Surrogate-model predictions

Formula  Theory  Remark  Work of separation [J/m²]
Na(111) [Im-3m] on FeRh(100) [Pm-3m]  ML-estimated r²SCAN+rVV10  -  1.83
PdSb2(110) [Pa-3] on MgF2(110) [P42/mnm]  ML-estimated r²SCAN+rVV10  this method failed a lab check: work of separation  0.53
TiRu(110) [Pm-3m] on Ti2AlC(0001) [P63/mmc]  ML-estimated r²SCAN+rVV10  -  4.69
CdSnAs2(100) [I-42d] on SnSe(010) [Cmcm]  ML-estimated r²SCAN+rVV10  -  0.27
CoAl(111) [Pm-3m] on Co2AlSi2(01-11) [P-3m1]  ML-estimated r²SCAN+rVV10  -  4.1
LaSn3(110) [Pm-3m] on Au(110) [Fm-3m]  ML-estimated r²SCAN+rVV10  -  2.22
Ga(001) [Cmce] on Al5C3N(0001) [P63/mmc]  ML-estimated r²SCAN+rVV10  this method failed a lab check: work of separation  0.8
Pnma NiGe(001) on I222 Ag2BaSnS4(010)  ML-estimated r²SCAN+rVV10  this method failed a lab check: work of separation  0.88
Ta2GaC(0001) [P63/mmc] on ZnSiO3(100) [C2/c]  ML-estimated r²SCAN+rVV10  this method failed a lab check: work of separation  2.52
Fm-3m ScSe(100) on Fm-3m K2Pt(110)  ML-estimated r²SCAN+rVV10  this method failed a lab check: work of separation  0.76
TiB(001) [Pnma] on LiF(100) [Fm-3m]  ML-estimated r²SCAN+rVV10  this method failed a lab check: work of separation  0.85
Fm-3m PaAs(100) on P4/mbm V3B2(201)  ML-estimated r²SCAN+rVV10  -  2.92
CdP2(110) [Pna21] on Lu2WO6(100) [P2/c]  ML-estimated r²SCAN+rVV10  -  1.15
Nb4O5(100) [P42/nmc] on PtTe(0001) [R-3m]  ML-estimated r²SCAN+rVV10  -  1.77
Zr3Te(110) [I-4] on MnPd(101) [P4/mmm]  ML-estimated r²SCAN+rVV10  -  3.74
ScPt(111) [Pm-3m] on RuS2(100) [Pa-3]  ML-estimated r²SCAN+rVV10  this method failed a lab check: work of separation  2.51
Nb3Te4(10-10) [P63/m] on IrGe(011) [Pnma]  ML-estimated r²SCAN+rVV10  -  1.66
Cmcm YGe3(010) on Im-3m Mo(100)  ML-estimated r²SCAN+rVV10  -  4.19
WP2(010) [Cmc21] on Ni3C(01-12) [R-3c]  ML-estimated r²SCAN+rVV10  -  3.23
TlInTe2(110) [I4/mcm] on CaO(100) [Fm-3m]  ML-estimated r²SCAN+rVV10  -  0.41
TiC(100) [Fm-3m] on CoGe(100) [C2/m]  ML-estimated r²SCAN+rVV10  -  2.35
Mo(100) [Im-3m] on Cs2ZrCl6(100) [Fm-3m]  ML-estimated r²SCAN+rVV10  this method failed a lab check: work of separation  0.38
P63/mmc Hf(0001) on I4/mcm W5Si3(110)  ML-estimated r²SCAN+rVV10  -  4.42
Co(0001) [P63/mmc] on CuGaSe2(101) [I-42d]  ML-estimated r²SCAN+rVV10  this method failed a lab check: work of separation  1.85
Zr(10-11) [P63/mmc] on CuSe2(101) [Pnnm]  ML-estimated r²SCAN+rVV10  -  4.46
YSb(100) [Fm-3m] on CuRhO2(01-12) [R-3m]  ML-estimated r²SCAN+rVV10  this method failed a lab check: work of separation  1.8
Ta(110)/rock salt-type NbC(110)  ML-estimated r²SCAN+rVV10  this method has passed no lab check, and failed one on pairs that react  5.17
ScRh3(100) [Pm-3m] on SrSe(100) [Fm-3m]  ML-estimated r²SCAN+rVV10  this method failed a lab check: work of separation  1.51
W(110) [Im-3m] on Nd2O2Te(103) [I4/mmm]  ML-estimated r²SCAN+rVV10  this method failed a lab check: work of separation  1.78
Mg(0001) [P63/mmc] on Ti5Si4(001) [P41212]  ML-estimated r²SCAN+rVV10  -  1.98
P63/mmc Tb(0001) on Fm-3m TiN(100)  ML-estimated r²SCAN+rVV10  -  2.4
Zr(10-10) [P63/mmc] on Fe2B(001) [I4/mcm]  ML-estimated r²SCAN+rVV10  -  4.24